Estimated by a model fitted to DFT

{"compound": "Cmcm ScGe(111) on Fm-3m NiSi2(111)", "method": "ML-predicted r2SCAN+rVV10", "separation work [J m⁻²]": 2}
{"compound": "cubic Fe (110)/orthorhombic BaH₂ (001) interface", "method": "ML-predicted r2SCAN+rVV10", "remark": "this method failed a lab check: work of separation", "separation work [J m⁻²]": 1.2}